# ML estimates for real and hypothetical materials

barium in silver at 750 K was studied in ML-r2SCAN, where its segregation free energy at grain boundaries (ΔF_seg) equals -1.31 eV.
Within ML-r2SCAN, potassium in nickel at 800 K is found to have a segregation free energy at grain boundaries (ΔF_seg) of -1.98 eV.
Within ML-r2SCAN, manganese in silver at 450 K is found to have a segregation free energy at grain boundaries (ΔF_seg) of -0.01 eV.
Within ML-r2SCAN, beryllium in platinum at 550 K is found to have a segregation free energy at grain boundaries (ΔF_seg) of -0.40 eV.